Estimated by a model fitted to DFT

Within ML-r2SCAN+rVV10, orthorhombic Ir3Si4 (100) deposited on cubic Fe (100) is found to have an interface separation energy of 4.43 J m-2. I41/amd Sn(100) on P42/mnm CoGa3(111) was studied in ML-r2SCAN+rVV10, where its interface separation energy equals 1.42 J m-2.